formula  space group  system  theory  remark  result
CuCrO4 (copper(II) chromate)  P2/c  missing Cr atom (VCr)  ML-HSE06  further charges may be stable  (0/+1) level relative to the valence band maximum 0.93 eV
CaIn2ZrO6  R3  -  ML-HSE06  -  predicted band-gap energy 4.42 eV